Surrogate-model predictions for known or invented materials

Q: What does ML-r2SCAN give for Ca2 Hf1 Pt1 in P21/m?
A: The Young's modulus is 54 GPa.

Q: What does ML-r2SCAN give for Ca3 O5 in P-1?
A: The predicted minimum direct energy gap is 3.63 eV.

Task: estimate the ML-r2SCAN result for Sc3Cu2Si4 in P41212.
Answer: Poisson's ratio (μ) 0.234

Q: What does ML-r2SCAN give for As4 Ni8 Pd3 in Fm-3m?
A: The volume scaling exponent of the magnetic moment is 5.14.